# Output of a DFT surrogate for known or invented materials (not calculations)

When monolayer GaTe on NbSe2 is calculated with ML-r2SCAN+rVV10 with HSE06 band edges (remark: this method failed a lab check), the Schottky barrier Φn is 1.7 eV.
When the Pd (111)/1L GaTe contact is calculated with ML-r2SCAN+rVV10 with HSE06 band edges (remark: this method failed a lab check), the Schottky barrier Φn is 1.0 eV.
We ran ML-r2SCAN+rVV10 with HSE06 band edges on the Cu (100)/1L phosphorene contact (remark: this method failed a lab check) and found that its Schottky barrier Φn is 0.4 eV.
When the Sb (0001)/1L PbI2 contact is calculated with ML-r2SCAN+rVV10 with HSE06 band edges (remark: this method failed a lab check), the Schottky barrier Φn is 0.1 eV.
We ran ML-r2SCAN+rVV10 with HSE06 band edges on the VTe2/1L HfSe2 contact (remark: this method failed a lab check) and found that its Schottky barrier Φn is 0.3 eV.
When the IrO2 (110)/1L MoS2 contact is calculated with ML-r2SCAN+rVV10 with HSE06 band edges (remark: this method failed a lab check), the Schottky barrier Φn is 1.2 eV.
We ran ML-r2SCAN+rVV10 with HSE06 band edges on the TaC (100)/1L PtTe2 contact (remark: this method failed a lab check) and found that its Schottky barrier Φn is 0.5 eV.
When the Ag (100)/1L MoTe2 contact is calculated with ML-r2SCAN+rVV10 with HSE06 band edges (remark: this method failed a lab check), the Schottky barrier Φn is 0.5 eV.
When the Zn (0001)/1L SnS contact is calculated with ML-r2SCAN+rVV10 with HSE06 band edges (remark: this method failed a lab check), the Schottky barrier Φn is 0.9 eV.
When the Sn (101)/1L antimonene contact is calculated with ML-r2SCAN+rVV10 with HSE06 band edges (remark: this method failed a lab check), the Schottky barrier Φn is 0.7 eV.
When the Au (100)/1L PtS2 contact is calculated with ML-r2SCAN+rVV10 with HSE06 band edges (remark: this method failed a lab check), the Schottky barrier Φn is 0.9 eV.
When the TiSe2/1L WS2 contact is calculated with ML-r2SCAN+rVV10 with HSE06 band edges (remark: this method failed a lab check), the Schottky barrier Φn is 1.6 eV.